Surrogate-model predictions

With surrogate HSE06, we obtain for a lanthanum-on-magnesium substitution next to an interstitial sodium atom (La_Mg–Na_i) in rocksalt MgO a binding energy (positive if they attract) (La_Mg(+1) + Na_i(+1) + 2 e⁻ → La_Mg–Na_i(0)) of 0.06 eV.
Calculations on a native oxygen interstitial next to an interstitial vanadium atom in quartz (SiO2) (#154) with ML-predicted HSE06 (remark: shallow levels aren't counted) yield a transition level below conduction band (+1/0) of 3.79 eV.